Estimates, from a fitted model

# room-temperature ML-estimated mean atomic volume for Sn$_{0.9}$Ge$_{0.1}$Se
value = '27 Å³ per atom'
# room-temperature ML-estimated mean atomic volume for HSr$_4$B$_3$N$_6$
value = '14.7 Å³ per atom'
# room-temperature ML-estimated mean atomic volume for RhSnCoO$_4$
value = '11.9 Å³ per atom'
# room-temperature ML-estimated mean atomic volume for La4Mg3MoS12
value = '19.8 Å³ per atom'
# room-temperature ML-estimated mean atomic volume for Ni$_5$SrNa$_4$F$_{16}$
value = '11.9 Å³ per atom'